Surrogate-model predictions

## monoclinic HfO2 (P21/c), Sr on Hf's site next to interstitial Cr
surrogate DFT-HSE06 results
binding energy of the complex (energy cost of separating the pair) for neutral defects: 5.56 eV